| formula | symmetry | functional | result |
|---|---|---|---|
| La2RuAl2 | R3m | ML-r2SCAN meta-GGA | plasma energy ħω_p 2.58 eV |
| Sc2AuGe3 | Amm2 | ML-r2SCAN meta-GGA | plasma energy ħω_p 4.10 eV |
| Y2MgCuSnIr | P1 | ML-r2SCAN meta-GGA | plasma energy ħω_p 2.52 eV |
| Pd6Cu2Zn | C2/m | ML-r2SCAN meta-GGA | plasma energy ħω_p 4.26 eV |
| MgRuIn2 | Cmcm | ML-r2SCAN meta-GGA | plasma energy ħω_p 3.65 eV |
| Ca5Cu2Bi | I4/mcm | ML-r2SCAN meta-GGA | plasma energy ħω_p 2.23 eV |
| Ti9Pt2C8 | I4/mmm | ML-r2SCAN meta-GGA | plasma energy ħω_p 3.07 eV |
| Y2U3Ga5Pt5 | C2/m | ML-r²SCAN, from the Fermi surface | average Drude plasma frequency 1.89 eV |
| Fe3Rh12Cu | P-1 | ML-r2SCAN meta-GGA | plasma energy ħω_p 3.30 eV |
| Sc2FeCu8 | P4/mmm | ML-r2SCAN meta-GGA | plasma energy ħω_p 3.43 eV |
| TaTi5Mn3CrMo5 | P-3m1 | ML-r2SCAN meta-GGA | plasma energy ħω_p 3.20 eV |
| Ta2Cr4C3Se3 | I4mm | ML-r2SCAN meta-GGA | plasma energy ħω_p 1.95 eV |